Calculated results with some random noise added

With approximate HSE06, we obtain for the Hᵢ–Sc_Hf complex in m-hafnium oxide a complex binding energy ((Sc_Hf–Hᵢ)⁺¹ formed from Sc_Hf⁰ + Hᵢ⁺¹, energy cost of separating the pair) of 0.18 eV.